ML estimates (not calculations)

| Formula | Space group | Method | Estimated bandgap [eV] |
|---|---|---|---|
| P4 Si2 W1 | R3m, #160 | ML-r²SCAN | 0.70 |